Estimates for ideal, clean interfaces

Crystal & Functional & Remark & Work of separation W$_{sep}$ [J/m²] \\
\hline
cubic ScNi$_{2}$(100) on hexagonal TaSi$_{2}$(10$\bar{1}$0) & ML-predicted r2SCAN+rVV10 & - & 4.7 \\
La(001) on CoSi2(111) (fluorite structure) & ML-predicted r2SCAN+rVV10 & this method has passed no lab check, and failed one on pairs that react & 3.3 \\
I4/mmm WSi2(101) on Pmn21 AgCd2GaS4(010) & ML-predicted r2SCAN+rVV10 & this method failed a lab check: work of separation & 1.3 \\
P213 PdGa(111) on F-43m BAs(111)B & ML-predicted r2SCAN+rVV10 & this method failed a lab check: work of separation & 2.8 \\
Mg(0001) on ZrSiO4(101) (zircon structure) & ML-predicted r2SCAN+rVV10 & this method failed a lab check: a work of adhesion's change between two substrates & 1.3 \\
tetragonal FeNi(001) on tetragonal Hf$_{3}$Si$_{2}$(110) & ML-predicted r2SCAN+rVV10 & - & 4.4 \\
cubic HoS(100) on cubic NdPt$_{2}$(111) & ML-predicted r2SCAN+rVV10 & - & 2 \\
cubic TiRu(111) on cubic Si(111) & ML-predicted r2SCAN+rVV10 & this method failed a lab check: work of separation & 4.5 \\
orthorhombic TiSi(210) on monoclinic ZnWO$_{4}$(010) & ML-predicted r2SCAN+rVV10 & this method failed a lab check: work of separation & 1.1 \\
I4/mcm Ni2B(110) on P-6m2 WC(10-10) & ML-predicted r2SCAN+rVV10 & - & 4.9 \\
monoclinic Sr$_{2}$B$_{2}$O$_{5}$(100) on orthorhombic CoAsS(120) & ML-predicted r2SCAN+rVV10 & - & 0.7 \\
tetragonal TiAl$_{3}$(112) on cubic Ni(111) & ML-predicted r2SCAN+rVV10 & - & 4.3 \\
orthorhombic BaI$_{2}$(001) on rhombohedral La$_{2}$GeI$_{2}$(0001) & ML-predicted r2SCAN+rVV10 & - & 0.2 \\
tetragonal Bi$_{2}$O$_{2}$Te(112) on rhombohedral KNdTe$_{2}$(10$\bar{1}$1) & ML-predicted r2SCAN+rVV10 & - & 0.5 \\
P-6m2 NbN(10-12) on R-3c InF3(01-12) & ML-predicted r2SCAN+rVV10 & this method failed a lab check: work of separation & 2.7 \\
Pm-3m TmTl(111) on Pm-3m TbZn(111) & ML-predicted r2SCAN+rVV10 & - & 3.1 \\
monoclinic XeF$_{4}$(10$\bar{2}$) on orthorhombic LaFeO$_{3}$(100) & ML-predicted r2SCAN+rVV10 & - & 2.2 \\
Pm-3m YPd3(111) on C2/m MnPS3(001) & ML-predicted r2SCAN+rVV10 & this method failed a lab check: work of separation & 1.4 \\
cubic ThRh$_{3}$(111) on orthorhombic FeAs$_{2}$(001) & ML-predicted r2SCAN+rVV10 & this method failed a lab check: work of separation & 3.6 \\
Zr(0001)/SrO-ended SrTiO$_{3}$(001) stack & ML-predicted r2SCAN+rVV10 & this method failed a lab check: a work of adhesion's change between two substrates & 1.7 \\
cubic InTe(111) on monoclinic Ni$_{3}$Sn$_{4}$(001) & ML-predicted r2SCAN+rVV10 & - & 1.3 \\
Fm-3m YH2(110) on P-6m2 MoC(11-20) & ML-predicted r2SCAN+rVV10 & - & 3.4 \\
CuZn(110)/Ta-ended tungsten carbide-type TaN(10$\bar{1}$2) stack & ML-predicted r2SCAN+rVV10 & this method has passed no lab check, and failed one on pairs that react & 3.4 \\
Sn(100)/LiYF$_{4}$(101) stack & ML-predicted r2SCAN+rVV10 & this method failed a lab check: a work of adhesion's change between two substrates & 0.3 \\
tetragonal CoPt(001) on orthorhombic GdScO$_{3}$(001) & ML-predicted r2SCAN+rVV10 & this method failed a lab check: work of separation & 2.4 \\
trigonal ZrTe$_{2}$(0001) on cubic TlBr(110) & ML-predicted r2SCAN+rVV10 & this method failed a lab check: work of separation & 0.3 \\
tetragonal MoSi$_{2}$(101) on orthorhombic Pd$_{3}$S(111) & ML-predicted r2SCAN+rVV10 & - & 3.6 \\
R-3 CrBr3(0001) on Fd-3m Ag2MoO4(111) & ML-predicted r2SCAN+rVV10 & - & 0.3 \\
cubic Ta(110) on hexagonal Mg(0001) & ML-predicted r2SCAN+rVV10 & - & 2.8 \\
cubic TbMg(111) on orthorhombic W$_{2}$C(010) & ML-predicted r2SCAN+rVV10 & - & 3.9 \\
cubic Fe$_{4}$N(100) on orthorhombic Ir$_{3}$Si$_{4}$(100) & ML-predicted r2SCAN+rVV10 & - & 4.2 \\
P-3m1 Ta2C(10-10) on Pm-3n W(100) & ML-predicted r2SCAN+rVV10 & - & 6.8 \\